These calculated values have been blurred a little, so none is exact.

What does approximate HSE06 give for the binding energy of the complex for Fermi energy at the conduction band edge (energy released on pairing) of a Ta_Hf-Ga_Hf pair in ordered Hf0.5Zr0.5O2 (Pc, an ordered alloy) (remark: some electrons of Ga_Hf–Ta_Hf(-5) may be the host's own; Ga_Hf–Ta_Hf(-5) may not be converged; the host may rearrange around Ga_Hf–Ta_Hf(-5); some electrons of Ga_Hf(-3) may be the host's own; the host may rearrange around Ga_Hf(-3); some electrons of Ta_Hf(-4) may be the host's own)? about -0.87 eV.
Q: What is the approximate HSE06 binding energy of the complex for V_Ge (q = -1) + H_i (q = +1) ⇌ (V_Ge-H_i) (q = 0) (energy released on pairing) for a H_i-V_Ge pair in alpha-quartz GeO2 (P3_121) (remark: v_Ge–H_i can rearrange into a lower defect; v_Ge can rearrange into a lower defect)? A: about 3.28 eV.
[approximate HSE06] The binding energy of the complex for C_Si (q = -2) + V_N (q = -1) ⇌ (C_Si-V_N) (q = -3) (energy released on pairing) for C on Si's site next to a vacancy of N in beta-Si3N4 (P63/m) (remark: C_Si–v_N(-3) can rearrange into a lower defect; C_Si–v_N can rearrange into a lower defect) is about 1.6 eV.
In this work, the (-3/-2) thermodynamic transition level above the valence band edge for a Ga_Mg-B_Mg pair in MgO (remark: B_Mg–Ga_Mg(-2) has rearranged away from the named sites; B_Mg–Ga_Mg(-3) has rearranged away from the named sites; the host may rearrange around B_Mg–Ga_Mg(-3); some electrons of B_Mg–Ga_Mg(-3) may be the host's own) at the approximate r2SCAN level is 5.28 eV.
In the approximate r2SCAN with HSE06 band edges description of GdB6 on AlGaN2(0001) (remark: this method failed its lab check; 4f levels left out), the hole barrier height is 3.9 eV.
In the approximate HSE06 description of a F_i-S_O pair in monoclinic HfO2 (remark: S_O–F_i(+5) can rearrange into a lower defect; the host may rearrange around S_O–F_i(+5); S_O–F_i(+5) may not be converged; S_O–F_i can rearrange into a lower defect; the host may rearrange around S_O(+6); S_O(+6) may not be converged; F_i can rearrange into a lower defect), the binding energy of the complex for S_O (q = +6) + F_i (q = -1) ⇌ (S_O-F_i) (q = +5) (energy released on pairing) is about 3.2 eV.
The approximate HSE06 value of the migration energy barrier along the [1 0 0] direction for S migration by the vacancy mechanism in HfO2 (Pca21, polar orthorhombic, on O's site, paired with a vacancy of O, charge 0) (remark: At the highest saddle the closed shell isn't the lowest electronic state) is 2.8 eV.
